Estimates, from a fitted model

# ML-estimated shear modulus [GPa]; ML-estimated bulk modulus B [GPa]; ML-estimated formation enthalpy [eV/at.]; ML-estimated atomic volume Ω [Å³]
Mo1.84W0.16C: 148, 319, -0.13, 12.2
Nb4S5: 56, 108, -1.21, 18.8
Ti0.15Hf0.85C0.967: 190, 238, -1.07, 12.4
Cr0.68W0.32: 126, 241, 0.05, 13.1
Cd0.95Mg0.05BMo: 90, 164, -0.19, 13.6
Pb3Ti5: 35.9, 94, -0.27, 19.9
Gd2Ti3P7O9 (P-6): 54, 94, -2.30, 14.8
Mg2Ge0.04Si0.96O4 (Pnma): 82, 130, -3.20, 10.3